Machine-learning estimates, not calculations

ML-estimated r2SCAN+rVV10 gives hexagonal MoP(10-10) on top of hexagonal SrAgP(10-12) (remark: this method failed a lab check: work of separation) a W_sep of 1.6 J m⁻². ML-estimated r2SCAN+rVV10 gives orthorhombic FeAl3Si2(110) on top of rhombohedral ZnPdF6(0001) (remark: this method failed a lab check: work of separation) a W_sep of 5 J m⁻². ML-estimated r2SCAN+rVV10 predicts that Pm-3n Mo3Si(100) on Pm-3n V3Ge(111) has a W_sep of 4.8 J m⁻². ML-estimated r2SCAN+rVV10 gives P-6m2 ZrTe(10-10) on Immm V3B4(112) a W_sep of 1.1 J m⁻². ML-estimated r2SCAN+rVV10 predicts that rhombohedral LiPb(10-11) on top of cubic TiW(100) [bcc (100)] has a W_sep of 2.4 J m⁻². ML-estimated r2SCAN+rVV10 predicts that P63/mmc NiSb(10-10) on R-3c CaCO3(10-11) (remark: this method failed a lab check: work of separation) has a W_sep of 0.3 J m⁻². ML-estimated r2SCAN+rVV10 gives tetragonal TaO2(100) on top of bct In(110) a W_sep of 0.5 J m⁻². ML-estimated r2SCAN+rVV10 gives hexagonal AuSn(10-10) on top of tetragonal AgAlSe2(110) (remark: this method failed a lab check: work of separation) a W_sep of 0.9 J m⁻². ML-estimated r2SCAN+rVV10 gives B2 HoHg(100) on top of matlockite-type BaHBr(001) (remark: this method failed a lab check: work of separation) a W_sep of 0.6 J m⁻². ML-estimated r2SCAN+rVV10 predicts that cubic TiPtGe(100) on top of orthorhombic Sr3As4(110) has a W_sep of 1.8 J m⁻². ML-estimated r2SCAN+rVV10 predicts that hexagonal perovskite Ba5Ta4O15(0001) on top of cubic BeS(111)B has a W_sep of 1.2 J m⁻². ML-estimated r2SCAN+rVV10 gives Pm-3m ZrRu(100) on Fm-3m CaO(100) (remark: this method failed a lab check: work of separation) a W_sep of 2.4 J m⁻².